Learned estimates of DFT results for materials that may not exist.

[ML-r2SCAN+rVV10] CuHg2Pt4Au3 (R-3m): estimated band gap = 0.00 eV
[ML-r2SCAN+rVV10] amorphous SiO2–HfO2 (73 mol% SiO2, 27 mol% HfO2) (remark: a learned potential made the glass): formation energy = -3.13 eV/atom
[ML-r2SCAN meta-GGA] Al8 Ti1 (I4/mmm, No. 139): formation energy = -0.10 eV/atom
[ML-r2SCAN+U] Ca2 O6 Sn1 W1 (P422, No. 89): formation energy = -2.55 eV/atom
[ML-r2SCAN+rVV10] Pb(111) deposited on HfSiO4(101) (remark: this method failed a lab check): work of separation = 0.67 J/m²
[ML-HSE06 hybrid DFT] amorphous SrO–SiO2–TiO2 (40 mol% SrO, 39 mol% SiO2, 21 mol% TiO2) (remark: a learned potential made the glass): estimated gap with tail states = 4.74 eV
[ML-r2SCAN meta-GGA] SrLa10Sc2CoIr4 (P2): bulk modulus = 34.4 GPa
[ML-HSE06 hybrid DFT] DySiO (R-3m), (10-11) surface, from the bulk band edges (remark: 4f levels left out): ionization energy = 4.09 eV